A fitted model's guesses for real and hypothetical materials (not calculations):

Task: estimate the ML-DFT (r2SCAN) result for the (010) Gd$_{2}$GaSbO$_{7}$ surface (Imma) (from the bulk band edges).
Answer: IP 5.6 eV

Q: What does ML-DFT (r2SCAN) give for the (10-1) surface of Bi2Te3 (P21/c) (from the bulk band edges)?
A: The IP is 5.0 eV.

Q: What does ML-hybrid DFT (HSE06) give for the (031) Ga$_{3}$AlO$_{6}$ surface (P$\bar{1}$) (from the bulk band edges)?
A: The IP is 8.7 eV.

Task: estimate the ML-hybrid DFT (HSE06) result for the (100) Sr$_{4}$Hf$_{3}$O$_{10}$ surface (I4/mmm) (from the bulk band edges).
Answer: IP 5.4 eV

Task: estimate the ML-hybrid DFT (HSE06) result for the (110) surface of NaPtGaO4 (Imma) (from the bulk band edges).
Answer: IP 5.9 eV

Q: What does ML-hybrid DFT (HSE06) give for the (010) surface of SnP2N4 (Cmm2) (from the bulk band edges)?
A: The IP is 6.3 eV.

Task: estimate the ML-DFT (r2SCAN) result for the (110) Mg$_{2}$Ge surface (Fm$\bar{3}$m) (from the bulk band edges).
Answer: IP 3.9 eV

Q: What does ML-hybrid DFT (HSE06) give for the (001) Ag$_{4}$SeO$_{5}$ surface (C2/c) (from the bulk band edges)?
A: The IP is 6.4 eV.